orthorhombic CaTaO3 [Cmm2, No. 35]
functional: ML-r²SCAN+U
heat capacity per unit mass at constant volume and 298 K: 0.369 J/(g K)

orthorhombic KSi3P3 [Pbam, No. 55]
functional: ML-r²SCAN+rVV10
heat capacity per unit mass at constant volume and 298 K: 0.676 J/(g K)

orthorhombic K2Mn3Se4 [Ibam, No. 72]
functional: ML-r²SCAN+rVV10
heat capacity per unit mass at constant volume and 298 K: 0.388 J/(g K)

monoclinic ReO2F3 [P2_1/c, No. 14]
functional: ML-r²SCAN+rVV10
heat capacity per unit mass at constant volume and 298 K: 0.402 J/(g K)

KCeSe2 [R-3m]
functional: ML-r²SCAN+rVV10
heat capacity per unit mass at constant volume and 298 K: 0.289 J/(g K)

monoclinic CsNa2Ca6(AlO3)5 [C2, No. 5]
functional: ML-r²SCAN
heat capacity per unit mass at constant volume and 298 K: 0.684 J/(g K)

DyTcB2 [Pnma]
functional: ML-r²SCAN
heat capacity per unit mass at constant volume and 298 K: 0.266 J/(g K)

Al10ZnSe8O8 [R3m]
functional: ML-r²SCAN
heat capacity per unit mass at constant volume and 298 K: 0.492 J/(g K)

rhombohedral Ni3CoFeRuO8 [R3m, No. 160]
functional: ML-r²SCAN+U
heat capacity per unit mass at constant volume and 298 K: 0.512 J/(g K)

orthorhombic Y3TiV9Si4C3 [Cmcm, No. 63]
functional: ML-r²SCAN
heat capacity per unit mass at constant volume and 298 K: 0.453 J/(g K)

monoclinic BaLa2F8 [C2/m, No. 12]
functional: ML-r²SCAN
heat capacity per unit mass at constant volume and 298 K: 0.438 J/(g K)

cubic YN [Fm-3m, No. 225]
functional: ML-r²SCAN
heat capacity per unit mass at constant volume and 298 K: 0.406 J/(g K)

C14H24Cl12MnO8Nb6 [Fm-3m]
functional: ML-r²SCAN+rVV10
heat capacity per unit mass at constant volume and 298 K: 0.679 J/(g K)

monoclinic CuHg3O4 [P2_1/c, No. 14]
functional: ML-r²SCAN+U
heat capacity per unit mass at constant volume and 298 K: 0.230 J/(g K)

triclinic C26H34N2O4 [P-1, No. 2]
functional: ML-r²SCAN+rVV10
heat capacity per unit mass at constant volume and 298 K: 1.27 J/(g K)

monoclinic Ca3Cd6As4P2O24 [P2_1, No. 4]
functional: ML-r²SCAN
heat capacity per unit mass at constant volume and 298 K: 0.463 J/(g K)